Surrogate-model predictions

formula & space group & case & theory & remark & result \\
\hline
monoclinic zirconia & P2₁/c, no. 14 & complex formed by arsenic at the oxygen position and hydrogen in an interstitial position & ML-HSE06 & shallow levels aren't counted & transition level above valence band (+4/+2) 1.9 eV \\
rock salt magnesium oxide & - & complex formed by gallium at the oxygen position and beryllium in an interstitial position & ML-predicted HSE06 & - & binding energy (positive if they attract) (Ga_O(-1) + Be_i(+2) → Ga_O–Be_i(+1)) 2.02 eV \\
alpha-Al2O3 & R-3c & B on Al's site next to Sn on Al's site & estimated HSE06 & shallow levels aren't counted & transition level above valence band (+1/-1) 5.53 eV \\
beta-Ga2O3 & C2/m & Te on O's site next to Zn on Ga's site & surrogate HSE06 & - & binding energy (positive if they attract) (Fermi level at the conduction band's bottom) 0.32 eV \\